A machine-learned model estimated all of the following values to approximate the stated functional; they are not calculations or measurements. Some random noise has been added.

Based on surrogate DFT (r2SCAN), the bulk-to-interface segregation energy for germanium on a host lattice site at the interface of Si(110) with an overlayer of NiB (remark: an idealized interface) is estimated at -0.03 eV.
The predicted full dissociation energy (cost of separating the cluster into a vacancy and individual dopants, all neutral) for a vacancy with two Sn and two In on neighbouring lattice sites in Ge, using surrogate hybrid DFT (HSE06), is 3.1 eV.
In the case of a pair made of an interstitial O atom and an interstitial Pd atom in zinc-blende Si0.5Ge0.5 (chemically ordered alloy), the binding energy (neutral defects, positive = bound) from surrogate hybrid DFT (HSE06) is 0.5 eV.
If you need the work of separation after relaxation for Zn(0001) on MoSi2(110) with nitrogen at 0.62 monolayer coverage trapped beneath the film (remark: not checked against measurements), surrogate DFT (r2SCAN) gives 1.1 J m⁻².
The table lists the surrogate hybrid DFT (HSE06) binding energy of the complex (neutral pair from neutral constituents, energy cost of separating the pair) for a pair made of a substitutional Se impurity at the Si site and a substitutional O impurity at the Ge site in zinc-blende SiGe (F-43m, an ordered alloy) as 2.5 eV.
The energy of segregation (dopant at the optimal interface site minus dopant in the semiconductor) that surrogate DFT (r2SCAN) assigns to interstitial oxygen at the Si(110) face beneath a layer of Ni3Ge (remark: an idealized interface) is -0.6 eV.
Turning to HfN on Si(111) with a substitutional antimony atom at the interface (remark: an idealized interface), the surrogate DFT (r2SCAN) segregation energy (final minus initial energy as the dopant leaves the semiconductor interior for the best interface site) amounts to -0.12 eV.
The surrogate DFT (r2SCAN) data give the energy of segregation (dopant at the optimal interface site minus dopant in the semiconductor) for an extra chlorine atom between lattice sites at the interface of Si(001) with an overlayer of W (remark: an idealized interface) as about -3.9 eV.
With the surrogate DFT (r2SCAN) functional, the interface segregation energy (lowest-energy interface site minus semiconductor bulk site) for substitutional arsenic at the amorphous Al0.8Y0.2O1.5/Ge(001) interface (remark: an idealized interface; a learned potential made the glass) works out to about -0.3 eV.
Note on a vacant site bordered by one Zn and one Be in substitutional positions in silicon: total neutral-cluster binding energy with surrogate hybrid DFT (HSE06) is about 3.40 eV.
The surrogate r²SCAN+rVV10 functional places the relaxed separation work for the W(110)-on-tungsten carbide-structured TaN(10-10) interface carrying 4.7 atoms/nm² of oxygen (remark: this method has passed no lab check, and failed one on pairs that react) at 1.5 J m⁻².
Applied to the Pt3Sn(111)/AlF3(01-12) stack with 3.5e14 chlorine atoms per square centimetre between the layers (remark: this method failed a lab check: a work of adhesion's change between two substrates), surrogate r²SCAN+rVV10 gives the interfacial work of separation as about 0.65 J m⁻².
For the best-site segregation energy (interface minus semiconductor interior) of substitutional bismuth on the Si site placed at the Hf5Ge3-on-Si(001) interface (remark: an idealized interface), surrogate DFT (r2SCAN) yields -1.3 eV.
We report the surrogate DFT (r2SCAN) segregation energy (negative when the best interface site is more stable than a site inside the semiconductor) for the GdSi2/Si(110) heterointerface hosting a single sodium interstitial (remark: an idealized interface) as -1.9 eV.
The surrogate hybrid DFT (HSE06) result for the binding energy (positive if they attract) (between neutral defects) of Ti on Sn's site next to interstitial C in alpha-SnO (P4/nmm) is 2.0 eV.
Note that the surrogate hybrid DFT (HSE06) Eb for neutral defects (isolated defects minus complex) for a Si–Y defect pair (SiGa–YIn) in indium gallium zinc oxide (InGaZnO4) (P2/m, #10, an ordered alloy) is 0.2 eV.
The surrogate hybrid DFT (HSE06) functional places the pairing energy for neutral defects (> 0 is attractive) for the complex formed by substitutional ruthenium and the sodium interstitial in germanium at about 1.19 eV.
The short answer is that the surrogate hybrid DFT (HSE06) complex binding energy (energy cost of separating the pair) for neutral defects for the copper-bismuth pair (Cu_i–Bi_As) in zinc-blende aluminium arsenide (#216) is 0.25 eV.
